Estimates, from a fitted model

The ML-estimated formation enthalpy of CeF10Fe2 at room temperature is -3.1 eV/at..
The ML-estimated volume per atom of Ba2Fe12P7 at room temperature is 14.73 Å³ per atom.
The ML-estimated total thermal conductivity of Cl2O5 at room temperature is 1.31 W/(m K).
The ML-estimated Debye temperature of CoEr6S2Se2Ta3 at room temperature is 228 kelvins.
The ML-estimated total thermal conductivity of Li1.9Na0.1O at room temperature is 13.0 W/(m K).
The ML-estimated bandgap of tetragonal Rb0.05Tl0.95Se [I4/mcm, #140] at room temperature is 0.88 eV.
The ML-estimated Debye temperature of GeMgZr at room temperature is 399 kelvins.
The ML-estimated bandgap of Dy3HoSiSe4O4 at room temperature is 1.38 eV.